Properties predicted by machine learning for known or invented materials.

Within an ML model of a dielectric-dependent hybrid + SOC, β-AlGaO3/β-Al1.5Ga0.5O3 on β-Ga2O3(010) (remark: this method failed a lab check) is found to have a hole barrier from the first layer into the second of 0.13 eV.
the β-Al1.25In0.25Ga0.5O3/β-In0.25Al0.75GaO3 heterojunction (substrate: β-Ga2O3(−201)) was studied in an ML model of a dielectric-dependent hybrid + SOC (remark: this method failed a lab check), where its hole barrier from the first layer into the second equals -0.18 eV.
Within an ML model of a dielectric-dependent hybrid + SOC, the LaScO3/PbSnO3 heterojunction (substrate: BiAl0.75Sc0.25O3(001)) (remark: this method failed a lab check) is found to have a hole barrier from the first layer into the second of -0.50 eV.
KTaO3/Ca0.5Pb0.5SnO3 on YIn0.75Lu0.25O3(001) was studied in an ML model of a dielectric-dependent hybrid + SOC (remark: this method failed a lab check), where its hole barrier from the first layer into the second equals -0.68 eV.
Within an ML model of a dielectric-dependent hybrid + SOC, BiInO3/BiScO3 on SrTiO3(001) (remark: this method failed a lab check) is found to have a hole barrier from the first layer into the second of -0.02 eV.
β-Al0.75Ga1.25O3/β-Al0.75In0.25GaO3 on β-AlIn0.25Ga0.75O3(001) was studied in an ML model of a dielectric-dependent hybrid + SOC (remark: this method failed a lab check), where its hole barrier from the first layer into the second equals -0.03 eV.
Within an ML model of a dielectric-dependent hybrid + SOC, the LaLu0.5Ga0.5O3/AgNbO3 heterojunction (substrate: NaTaO3(001)) (remark: this method failed a lab check) is found to have a hole barrier from the first layer into the second of -0.63 eV.
Within an ML model of a dielectric-dependent hybrid + SOC, the PbHf0.5Zr0.5O3/LaScO3 heterojunction (substrate: PrScO3(001)) (remark: this method failed a lab check) is found to have a hole barrier from the first layer into the second of 0.82 eV.
Within an ML model of a dielectric-dependent hybrid + SOC, BaSnO3/Ba0.5Pb0.5SnO3 on LaSc0.5Lu0.5O3(001) (remark: this method failed a lab check) is found to have a hole barrier from the first layer into the second of -0.42 eV.
Within an ML model of a dielectric-dependent hybrid + SOC, PbSn0.5Ti0.5O3/NaTaO3 on SrTiO3(001) (remark: this method failed a lab check) is found to have a hole barrier from the first layer into the second of 1.16 eV.
Within an ML model of a dielectric-dependent hybrid + SOC, the Ba0.5Sr0.5Zr0.5Sn0.5O3/Ba0.5Pb0.5Zr0.5Hf0.5O3 heterojunction (substrate: Ba0.5Pb0.5Zr0.5Hf0.5O3(001)) (remark: this method failed a lab check) is found to have a hole barrier from the first layer into the second of -0.91 eV.
the β-Ga1.75Al0.25O3/β-Al1.25In0.25Ga0.5O3 heterojunction (substrate: β-In0.5Ga1.5O3(010)) was studied in an ML model of a dielectric-dependent hybrid + SOC (remark: this method failed a lab check), where its hole barrier from the first layer into the second equals 0.21 eV.